Estimates, from a fitted model

SmEuO3; ML-estimated bulk modulus; 144 GPa
In contrast, Al0.87B0.13N has an ML-estimated energy gap of 5.62 electron volts.